| formula | space group | method | intrinsic resistivity at 300 K [μΩ cm] |
|---|---|---|---|
| YAuAl4Ge2 | R-3m | ML-DFT (PBEsol) | 16.5 |
| YRh | Pnma | ML-DFT (r2SCAN) | 32.0 |